Properties predicted by machine learning for real and hypothetical materials (not first-principles results).

crystal, symmetry, case, functional, remark, result
Pb31VSe32, Pm-3m, -, ML-r2SCAN and r2SCAN+rVV10, -, static permittivity 134
Sr0.5Ca0.5TiO3/LaAl0.25Ga0.75O3 on SrTiO3(001), -, -, an ML model of a dielectric-dependent hybrid + SOC, this method failed a lab check, electron barrier from the first layer into the second 1.98 eV
Bi4CaO9 (bismuth calcium oxide), P2/c, -, ML-r2SCAN, -, mean electron mass 1.20 m_e
Y-Pd-In compound Y2PdIn6, P-3m1, "neutral yttrium vacancy, Y-rich", ML-r2SCAN, -, defect formation energy 2.23 eV
K-Ba-Zn-Pb compound K3BaZn2Pb2, Cm, -, ML-r2SCAN, -, shear modulus 8.6 GPa
Rb2AgSb, Cmcm, at 300 K, ML-r2SCAN+rVV10, -, isotopically pure lattice thermal conductivity 0.85 W/(m K)
"interface of In0.3125Ga0.6875As0.75Sb0.25 with In0.25Ga0.75As0.5Sb0.5, pseudomorphic on In0.8125Ga0.1875P(001)", -, -, ML-HSE06 + SOC, this method failed a lab check, electron barrier from the first layer into the second 0.22 eV
Y3PtC (yttrium platinum carbide), Cmcm, -, ML-r2SCAN, -, mean linear thermal expansion at 300 K 9.7 ppm/K